Machine-learning estimates, not calculations

Calculations on Fm-3m ZrN(100) on Pn-3m SiC2N4(110) with ML-r²SCAN+rVV10 (remark: this method failed a lab check: work of separation) yield a work of separation W_sep of 1.1 J/m2.